Surrogate-model predictions

polar orthorhombic HfO2, complex of the Mg_Hf substitutional defect and Li at an interstitial site at nearest-neighbour separation by ML-predicted HSE06 → pair binding energy at total charge -3 0.18 eV
α-Al2O3 (R-3c), Ge_Al-Cu_i pair by surrogate HSE06 → binding energy (positive if they attract) (Ge_Al(-1) + Cu_i(+1) → Ge_Al–Cu_i(0)) 1.21 eV
CuAu-type InGaAs2, Si occupying one In site in the first coordination shell of Zn on the Ga sublattice, an ordered alloy by estimated HSE06 → binding energy of the complex formed via Si_In(+1) + Zn_Ga(-1) → Si_In–Zn_Ga(0) 0.32 eV
beta-Ga2O3 (C2/m), complex of substitutional Zr on the Ga sublattice and a Ni interstitial by ML-predicted HSE06 → E_B (neutral) 0.07 eV
zinc-blende GaAs, substitutional La on the Ga site next to substitutional Si on the Ga site by ML-predicted HSE06 → binding energy at E_F = mid-gap 0.13 eV
wurtzite AlN (P63mc), nearest-neighbour configuration of the Sb-on-Al substitution and Re substituting for Al by surrogate HSE06 → defect-pair binding energy for Re_Al(-1) + Sb_Al(-1) → Re_Al–Sb_Al(-2) 0.85 eV
cubic GaP, substitutional Sr on the Ga site adjacent to a single Cr interstitial by ML-HSE06 → binding energy (attraction positive) for Sr_Ga(-1) + Cr_i(+1) → Sr_Ga–Cr_i(0) 0.71 eV
m-ZrO2, C at an O site beside As on the Zr site by ML-predicted HSE06 → binding energy of the complex formed via As_Zr(+1) + C_O(0) → As_Zr–C_O(+1) 2.87 eV
2H-WSe2 (P63/mmc), In at a site normally held by W and P on the Se sublattice on neighbouring sites by ML-estimated HSE06 → binding energy of the complex formed via In_W(-2) + P_Se(-1) → In_W–P_Se(-3) -0.95 eV
zinc-blende SiC, nearest-neighbor pair of Ge at a Si site and B replacing a Si atom by ML-predicted HSE06 → binding energy (positive if they attract) (B_Si(0) + Ge_Si(0) → B_Si–Ge_Si(0)) 0 eV
wurtzite GaN (P63mc), Hf atom occupying a Ga site next to a Sc atom occupying a Ga site by estimated HSE06 → complex binding energy with E_F at the valence band's top 0.1 eV
rutile GeO2, interstitial H next to a N_i interstitial by ML-HSE06 → defect-pair binding energy for H_i(+1) + N_i(-1) → H_i–N_i(0) 1.9 eV
cubic GaSb, carbon in place of one antimony atom next to lutetium on the gallium site by ML-predicted HSE06 → complex binding energy, C_Sb(-1) + Lu_Ga(0) → C_Sb–Lu_Ga(-1) 0.4 eV
bixbyite Sc2O3, Al-on-Sc substitution next to Li on the Sc sublattice by estimated HSE06 → binding energy with pair and constituents neutral 0.76 eV
wurtzite ZnO, interstitial Li adjacent to the Si-on-Zn substitution by ML-predicted HSE06 → binding energy with pair and constituents neutral -1.03 eV
bixbyite In2O3, interstitial Li as a nearest neighbour of substitutional Ge on the In site by surrogate HSE06 → energy lowering upon pairing, Ge_In(+1) + Li_i(+1) → Ge_In–Li_i(+2) -0.17 eV
fluorite CaF2, V_Ca defect paired with substitutional P on the Ca site at nearest-neighbour distance by estimated HSE06 → binding energy (Fermi level at mid-gap) 1.13 eV
diamond cubic Si (Fd-3m), As on Si's site next to vanadium (V, which isn't a vacancy) on Si's site by ML-hybrid DFT (HSE06) → E_bind for (As_Si-vanadium_Si)• formed from As_Si• + vanadium_Si× (> 0 is attractive) 0.37 eV
rhombohedral LaAlO3, complex of silicon in place of one oxygen atom and a Sn_La substitution by ML-estimated HSE06 → binding energy with the Fermi level at mid-gap 1.56 eV
α-quartz SiO2 (P3221), one B atom in place of a host Si atom directly beside Cu at an interstitial site by ML-estimated HSE06 → binding energy with the Fermi level at the conduction band's bottom -0.35 eV
tetragonal SrTiO3, Ta occupying one Ti site next to the Na-on-Sr substitution by ML-HSE06 → binding energy (positive if they attract) (Fermi level at the conduction band's bottom) -0.08 eV
anatase (TiO2), 1NN complex of K at an interstitial site with an interstitial Na atom by ML-HSE06 → binding energy (positive if they attract) (K_i(+1) + Na_i(+1) → K_i–Na_i(+2)) -0.04 eV
SiGe, ordered as zinc blende (the real alloy is random), 1NN complex of the W_Ge substitutional defect with the Ga_Ge substitutional defect by ML-estimated HSE06 → charge-neutral pair binding energy 1.12 eV
diamond, nearest-neighbour configuration of substitutional O on the C site and one N atom in place of a host C atom by ML-estimated HSE06 → binding energy of the complex formed via N_C(+1) + O_C(0) → N_C–O_C(+1) 2.51 eV